{"compound": "Hf7YN8", "space_group": "P6_3mc, No. 186", "method": "ML-r2SCAN", "predicted band-gap energy [eV]": 0.00}